compound	space group	theory	interband ε2 (1 eV)
Sc2Pd2Ga	C2/c	ML-DFT-r2SCAN	42